Estimates, from a fitted model

For each compound: ML-estimated thermal conductivity [W m⁻¹ K⁻¹]; ML-estimated melting point [K]; ML-estimated characteristic Debye temperature [K]; ML-estimated polycrystalline bulk modulus [gigapascals]; ML-estimated enthalpy of formation from the elements [eV atom⁻¹]
Na4CrSi2As5 is 1.59, 1052, 243, 35.1, -0.44
Zn0.4Mg0.6Se is 3.78, 1530, 259, 55, -1.24
KAlSe2 is 1.59, 1118, 191, 21.9, -1.35
CoFeTe2 is 4.92, 1078, 203, 47.3, -0.18
Yb3Ga5O12 is 5.9, 2124, 507, 179, -2.86
Im-3 CeCo4As12 is 5.5, 1391, 407, 119, -0.43
AsAuSe is 1.56, 806, 176, 38.4, -0.07
IrO1.98S0.02 is 84, 1815, 435, 296, -0.85
Fm-3m Mg2Ge0.3Si0.7 is 3.91, 1347, 537, 54, -0.28
CrGeS3 is 3.58, 1226, 293, 40.3, -0.69
Fe0.97Sb1.79Ta0.2As0.02O4 is 2.06, 1161, 275, 54, -1.61
La4CdSb2Se10 is 0.62, 1405, 217, 52, -1.49
Cs4YPd2Br15 is 0.52, 736, 114, 11.4, -1.37
BaSnSbO3F is 1.37, 1236, 260, 46.2, -2.36
Im-3 AlFe4C12 is 15.2, 1556, 589, 159, 0.26
P-43m K3NbO3.7Se0.3 is 1.27, 1249, 269, 34.0, -2.37
Cs2LuYF8 is 1.60, 1253, 247, 46.1, -3.97
CuCr1.31Sn0.69Te4 is 1.08, 999, 183, 43.3, -0.31
Cd2Si is 7.4, 854, 273, 63, 0.02
Zn1.8As0.2Ru is 7.5, 1370, 328, 145, -0.20
LiMgPb is 24.0, 822, 212, 33.6, -0.29
SbPSe4 is 1.18, 759, 163, 22.5, -0.17
CdSiPAs is 6.5, 1233, 305, 78, -0.23
Cs3Bi2Br6Cl3 is 0.220, 878, 128, 13.3, -1.45
K0.02Rb0.18AlCu0.75Te2 is 1.74, 1163, 195, 33.1, -0.56
P21/c Pr3MnO8 is 2.01, 1779, 376, 125, -2.94
Zn0.1Mg0.9Te is 3.65, 1368, 200, 40.1, -1.03
Cu3NbS3.31Se0.69 is 2.87, 1385, 285, 44.7, -0.69
VGa2P is 14.0, 1264, 396, 112, -0.45
CrNbS2O is 2.83, 1497, 315, 80, -1.52
Pnma Nd0.6Pd0.4MnO3 is 2.82, 1778, 442, 159, -2.38
MnAg4B2S6 is 0.464, 1024, 207, 55, -0.42